Estimates for ideal, clean interfaces

We ran estimated r2SCAN+rVV10 on a film of cubic Cu(100) on monoclinic BiVO4(11-1) (remark: this method failed a lab check: work of separation) and found that its work of separation is 0.99 J/m².
When a film of cubic Nb3Pt(100) on orthorhombic Ru4Si3(001) is calculated with estimated r2SCAN+rVV10, the work of separation is 4.62 J/m².
When a film of orthorhombic BaI2(001) on orthorhombic OsAs2(010) is calculated with estimated r2SCAN+rVV10, the work of separation is 0.52 J/m².
We ran estimated r2SCAN+rVV10 on a film of tetragonal Zr3Te(110) on cubic CoGa(110) and found that its work of separation is 3.85 J/m².
We ran estimated r2SCAN+rVV10 on a film of tetragonal TiAl3(112) on cubic LaH2(110) and found that its work of separation is 1.33 J/m².
When a film of tetragonal TiSb2(101) on tetragonal CuAl2(110) is calculated with estimated r2SCAN+rVV10, the work of separation is 1.58 J/m².
When I4/mcm Zr2Si(001) on Pnnm PtO2(110) is calculated with estimated r2SCAN+rVV10 (remark: this method failed a lab check: work of separation), the work of separation is 6.64 J/m².
When a film of tetragonal Zr2Si(101) on cubic LaZn(110) is calculated with estimated r2SCAN+rVV10, the work of separation is 2.36 J/m².
When a film of tetragonal Pd4S(100) on orthorhombic Bi2TeO6(110) is calculated with estimated r2SCAN+rVV10 (remark: this method failed a lab check: work of separation), the work of separation is 1.65 J/m².
We ran estimated r2SCAN+rVV10 on I4/mmm HfH2(101) on P63/mmc RhTe(10-11) and found that its work of separation is 2.43 J/m².
We ran estimated r2SCAN+rVV10 on a film of tetragonal Pd4Se(100) on hexagonal LaCu2(10-11) and found that its work of separation is 3.54 J/m².
We ran estimated r2SCAN+rVV10 on a film of orthorhombic Pd3Te2(110) on orthorhombic OsP2(010) (remark: this method failed a lab check: work of separation) and found that its work of separation is 2.1 J/m².
When a film of trigonal Ti3O(0001) on trigonal Ti6O(0001) is calculated with estimated r2SCAN+rVV10, the work of separation is 4.69 J/m².
We ran estimated r2SCAN+rVV10 on P-3m1 Cs2PtC2(10-10) on P21 HfZrO4(102) [ferroelectric hafnia (210)] and found that its work of separation is 0.83 J/m².
We ran estimated r2SCAN+rVV10 on a film of cubic Cr(110) on cubic BAs(110) (remark: this method failed a lab check: work of separation) and found that its work of separation is 2.95 J/m².
We ran estimated r2SCAN+rVV10 on I41/a BaAu2O4(110) on P63/mmc Na3As(10-10) and found that its work of separation is 1.74 J/m².
We ran estimated r2SCAN+rVV10 on a film of orthorhombic Rb2Se3(110) on trigonal Er2O2Se(0001) and found that its work of separation is 0.4 J/m².
When a film of orthorhombic Pd3B(010) on hexagonal Re(0001) is calculated with estimated r2SCAN+rVV10, the work of separation is 3.98 J/m².
When Fm-3m Co2MnSi(110) on I-42d MgSiAs2(110) is calculated with estimated r2SCAN+rVV10 (remark: this method failed a lab check: work of separation), the work of separation is 1.95 J/m².
We ran estimated r2SCAN+rVV10 on P-6m2 LiPd(10-10) on R-3m RbNdS2(10-11) (remark: this method failed a lab check: work of separation) and found that its work of separation is 0.91 J/m².
When a film of trigonal BaMg2P2(0001) on tetragonal BaSe3(100) is calculated with estimated r2SCAN+rVV10, the work of separation is 1.09 J/m².
We ran estimated r2SCAN+rVV10 on a film of hexagonal Mg(10-10) on orthorhombic Zr2Se(010) and found that its work of separation is 1.69 J/m².
When a film of monoclinic HfTe3(001) on monoclinic NiPS3(001) is calculated with estimated r2SCAN+rVV10 (remark: this method failed a lab check: work of separation), the work of separation is 0.29 J/m².
We ran estimated r2SCAN+rVV10 on a film of orthorhombic LaRh(010) on cubic YPt3(100) and found that its work of separation is 3.76 J/m².
We ran estimated r2SCAN+rVV10 on a film of tetragonal TiAlN2(001) [rock salt (100)] on tetragonal AgIn5Se8(001) (remark: this method failed a lab check: work of separation) and found that its work of separation is 1.17 J/m².
When P21/m Pt6Si5(001) on P42/mmc PtS(110) is calculated with estimated r2SCAN+rVV10 (remark: this method failed a lab check: work of separation), the work of separation is 2.36 J/m².
We ran estimated r2SCAN+rVV10 on Ag(001) on B2O3(01−11) (trigonal boria structure) (remark: this method failed a lab check: a work of adhesion's change between two substrates) and found that its work of separation is 0.36 J/m².
When a film of cubic NdSe(100) on rhombohedral InF3(11-20) is calculated with estimated r2SCAN+rVV10 (remark: this method failed a lab check: work of separation), the work of separation is 2.48 J/m².
We ran estimated r2SCAN+rVV10 on CuPd(110) on B-terminated rhombohedral MoB2-structured MoB2(0001) (remark: this method has passed no lab check, and failed one on pairs that react) and found that its work of separation is 3.58 J/m².
We ran estimated r2SCAN+rVV10 on Pm-3m ScPd3(100) on P4/nmm SnO(001) (remark: this method failed a lab check: work of separation) and found that its work of separation is 2.07 J/m².
We ran estimated r2SCAN+rVV10 on a film of orthorhombic Cr3C2(001) on rhombohedral Ni3S2(10-11) and found that its work of separation is 3.3 J/m².
We ran estimated r2SCAN+rVV10 on a film of tetragonal Ir3Si(001) on tetragonal PrOI(001) (remark: this method failed a lab check: work of separation) and found that its work of separation is 0.57 J/m².